ML-r2SCAN shifted to the HSE06 gap predicts that Bi2Te2S (Pnnm) has a refractive index extrapolated to infinite wavelength of 4.47.

ML-r2SCAN+U+rVV10 shifted to the HSE06 gap gives titanium(II) fluoride (R3m) a refractive index extrapolated to infinite wavelength of 2.33.

ML-r2SCAN+rVV10 shifted to the HSE06 gap gives MgSbO2Cl (P1) a refractive index extrapolated to infinite wavelength of 1.96.

ML-r2SCAN+rVV10 shifted to the HSE06 gap gives ZnTlBr3 (P1) a refractive index extrapolated to infinite wavelength of 2.00.

ML-r2SCAN+rVV10 shifted to the HSE06 gap gives AgErP2S6 (P-1) a refractive index extrapolated to infinite wavelength of 2.46.

ML-r2SCAN shifted to the HSE06 gap predicts that CaSiSO6 (P312) has a refractive index extrapolated to infinite wavelength of 1.71.

ML-r2SCAN shifted to the HSE06 gap with spin–orbit coupling gives BiY2Cs3S6 (C2/m) a refractive index extrapolated to infinite wavelength of 2.36.

ML-r2SCAN shifted to the HSE06 gap gives Ge4P2S6 (C2/m) a refractive index extrapolated to infinite wavelength of 2.78.

ML-r2SCAN+rVV10 shifted to the HSE06 gap gives C12H12P4O4Zn (P-1) a refractive index extrapolated to infinite wavelength of 1.80.

ML-r2SCAN+U shifted to the HSE06 gap gives Mn3CoMgO8 (Cm) a refractive index extrapolated to infinite wavelength of 2.31.

ML-r2SCAN shifted to the HSE06 gap predicts that Bi2PdRuZr2 (I-42d) has a refractive index extrapolated to infinite wavelength of 4.34.

ML-r2SCAN shifted to the HSE06 gap predicts that Ga2NaRbH8 (R-3) has a refractive index extrapolated to infinite wavelength of 1.64.

ML-r2SCAN+rVV10 shifted to the HSE06 gap predicts that Co5H8O4 (C2/c) has a refractive index extrapolated to infinite wavelength of 2.13.

ML-r2SCAN shifted to the HSE06 gap gives MgBi6P4O20 (P-1) a refractive index extrapolated to infinite wavelength of 2.02.

ML-r2SCAN shifted to the HSE06 gap predicts that K2CeUO6 (Fm-3m) has a refractive index extrapolated to infinite wavelength of 2.05.

ML-r2SCAN+U shifted to the HSE06 gap predicts that Ba2ZnMnP4O14 (P1) has a refractive index extrapolated to infinite wavelength of 1.66.

ML-r2SCAN shifted to the HSE06 gap with spin–orbit coupling predicts that TlIrMgH6 (P312) has a refractive index extrapolated to infinite wavelength of 2.24.

ML-r2SCAN shifted to the HSE06 gap gives LaAgO2 (Cmcm) a refractive index extrapolated to infinite wavelength of 2.13.

ML-r2SCAN+rVV10 shifted to the HSE06 gap predicts that NaLaTe2 (R-3m) has a refractive index extrapolated to infinite wavelength of 2.56.

ML-r2SCAN+rVV10 shifted to the HSE06 gap gives MgK2Cl6 (P-1) a refractive index extrapolated to infinite wavelength of 1.73.

ML-r2SCAN+rVV10 shifted to the HSE06 gap gives Bi2MgBa3S (Immm) a refractive index extrapolated to infinite wavelength of 3.09.

ML-r2SCAN+rVV10 shifted to the HSE06 gap predicts that ZrBaH2Cl8 (P-3m1) has a refractive index extrapolated to infinite wavelength of 1.75.

ML-r2SCAN shifted to the HSE06 gap predicts that Hf8Ca5P10O46 (R-3m) has a refractive index extrapolated to infinite wavelength of 1.71.

ML-r2SCAN+U shifted to the HSE06 gap gives TaCrCd2O6 (Fm-3m) a refractive index extrapolated to infinite wavelength of 2.21.